Rough figures, taken from calculations and perturbed at random

Task: estimate the approximate HSE06 result for a single Ca atom replacing Hf as a nearest neighbour of Al at a site normally held by Hf in monoclinic HfO2 (remark: the host may rearrange around Al_Hf–Ca_Hf(0); the host may rearrange around Ca_Hf(0)).
Answer: E_B (neutral) 0.84 eV